Surrogate-model predictions for known or invented materials:

We ran ML-r2SCAN meta-GGA on Fe2Ga in P-3m1 and found that its permittivity at 633 nm (ε1) is -2.

We ran ML-r²SCAN+U and HSE06 on monoclinic Pb$_5$W$_2$O$_{12}$ in C2, No. 5 and found that its reflectance below the gap is 0.15.